Surrogate-model predictions

- P63/mmc Ru(10-10) on Cmcm Pd3Te2(110): ML-r2SCAN+rVV10 ideal work of separation (W<sub>sep</sub>) 3.2 J/m^2
- Nb<sub>3</sub>Au(110) (Pm-3n) on top of BiO<sub>2</sub>(100) (C2/c): ML-r2SCAN+rVV10 (remark: this method failed a lab check: work of separation) ideal work of separation (W<sub>sep</sub>) 4.02 J/m^2
- Fd-3m LiZn(110) on P63mc InN(11-20): ML-r2SCAN+rVV10 (remark: this method failed a lab check: work of separation) ideal work of separation (W<sub>sep</sub>) 1.87 J/m^2
- PtSe<sub>2</sub>(0001) (P-3m1) on top of AgInO<sub>2</sub>(01-12) (R-3m): ML-r2SCAN+rVV10 (remark: this method failed a lab check: work of separation) ideal work of separation (W<sub>sep</sub>) 0.57 J/m^2
- LaH<sub>2</sub>(111) (Fm-3m) on top of MgCl<sub>2</sub>(0001) (P-3m1): ML-r2SCAN+rVV10 (remark: this method failed a lab check: work of separation) ideal work of separation (W<sub>sep</sub>) 0.25 J/m^2
- XeF<sub>2</sub>(101) (I4/mmm) on top of In<sub>4</sub>Sn<sub>3</sub>O<sub>12</sub>(001) (P-1): ML-r2SCAN+rVV10 ideal work of separation (W<sub>sep</sub>) 0.52 J/m^2
- YMg(111) (Pm-3m) on top of CdTe(111)A (F-43m): ML-r2SCAN+rVV10 (remark: this method failed a lab check: work of separation) ideal work of separation (W<sub>sep</sub>) 1.93 J/m^2
- Mg(10-10) (P6<sub>3</sub>/mmc) on top of Ti<sub>6</sub>Ge<sub>5</sub>(110) (Ibam): ML-r2SCAN+rVV10 ideal work of separation (W<sub>sep</sub>) 1.93 J/m^2
- SrS<sub>2</sub>(112) (I4/mcm) on top of NbFeSb(110) (F-43m): ML-r2SCAN+rVV10 ideal work of separation (W<sub>sep</sub>) 2.33 J/m^2
- Cmcm YGe3(001) on I4/mmm Y2BiO2(101): ML-r2SCAN+rVV10 ideal work of separation (W<sub>sep</sub>) 1.13 J/m^2
- NdHg(110) (Pm-3m) on top of Na<sub>2</sub>Te(110) (Fm-3m): ML-r2SCAN+rVV10 (remark: this method failed a lab check: work of separation) ideal work of separation (W<sub>sep</sub>) 0.89 J/m^2
- NbAs(103) (I4<sub>1</sub>md) on top of KAuO<sub>2</sub>(001) (Pmmm): ML-r2SCAN+rVV10 (remark: this method failed a lab check: work of separation) ideal work of separation (W<sub>sep</sub>) 0.37 J/m^2
- AlInAs<sub>2</sub>(001) (P-4m2) [zincblende (100)] on top of BaTiO<sub>3</sub>(110) (P4mm): ML-r2SCAN+rVV10 ideal work of separation (W<sub>sep</sub>) 0.8 J/m^2
- P6422 TaSi2(0001) on I41/amd Sn(110): ML-r2SCAN+rVV10 ideal work of separation (W<sub>sep</sub>) 2.11 J/m^2
- SrMg<sub>2</sub>Bi<sub>2</sub>(0001) (P-3m1) on top of MgCl<sub>2</sub>(0001) (P-3m1): ML-r2SCAN+rVV10 ideal work of separation (W<sub>sep</sub>) 0.18 J/m^2
- CaSnO<sub>3</sub>(01-12) (R-3) on top of TlBr(110) (Pm-3m): ML-r2SCAN+rVV10 ideal work of separation (W<sub>sep</sub>) 0.77 J/m^2